ML estimates for possibly hypothetical materials (not first-principles results)

compound & space group & system & functional & remark & formation energy with Fermi level in mid gap [eV] \\
\hline
AgCuHgSiSe4 & I-4 & N on Se's site, in the growth that favours it most & ML-r2SCAN with HSE06 band edges & further charges may be stable & 3.18 \\
apatite-type Ba5FO12V3 & - & Mo atom occupying a vanadium lattice site, in the growth that favours it most & ML-r2SCAN with HSE06 band edges & further charges may be stable & -1.20 \\